Q: What does ML-HSE06 give for Y2Ga3CI2Cl6 (space group R3)?
A: The high-frequency dielectric constant is 3.84.

Task: estimate the ML-r²SCAN result for Rb3Sr2F7 (space group No. 139).
Answer: ion-clamped dielectric constant (r²SCAN) 1.98

Task: estimate the ML-r²SCAN result for Al5O6(BO3) (space group Cmc21).
Answer: ion-clamped dielectric constant (r²SCAN) 2.59

Q: What does ML-r2SCAN+U and HSE06 give for Y2V3Si8Sn2O27 (space group No. 33)?
A: The high-frequency dielectric constant is 3.24.

Task: estimate the ML-r2SCAN and r2SCAN+rVV10 result for LaIn7Al24P32 (space group No. 221).
Answer: high-frequency dielectric constant 8.5

Task: estimate the ML-r2SCAN and r2SCAN+rVV10 result for MgCdZnAs2 (space group P21/m).
Answer: high-frequency dielectric constant 13.6

Q: What does ML-r2SCAN and r2SCAN+rVV10 give for Rb11ZrSbTe5Se2 (space group No. 44)?
A: The high-frequency dielectric constant is 3.83.

Task: estimate the ML-r²SCAN result for AgMg2F5 (space group No. 63).
Answer: high-frequency dielectric constant 2.20

Q: What does ML-r²SCAN give for Ga3AsP2 (space group No. 9)?
A: The ion-clamped dielectric constant (r²SCAN) is 10.0.

Task: estimate the ML-r2SCAN and r2SCAN+rVV10 result for BaTeS3 (space group No. 46).
Answer: high-frequency dielectric constant 6.26

Q: What does ML-r²SCAN give for K3PuP2S8 (space group P21/c)?
A: The ion-clamped dielectric constant (r²SCAN) is 4.16.

Q: What does ML-HSE06 give for Na3SiH5 (space group No. 127)?
A: The high-frequency dielectric constant is 3.41.

Q: What does ML-HSE06 give for Sr3PbSeS4 (space group No. 1)?
A: The high-frequency dielectric constant is 5.66.

Q: What does ML-r²SCAN give for MgTl4Pb3Cl14 (space group No. 43)?
A: The ion-clamped dielectric constant (r²SCAN) is 3.72.

Task: estimate the ML-r²SCAN result for MgBeZnGe2P6 (space group No. 82).
Answer: ion-clamped dielectric constant (r²SCAN) 9.9

Task: estimate the ML-HSE06 result for Sb3AsS6 (space group No. 26).
Answer: high-frequency dielectric constant 10.7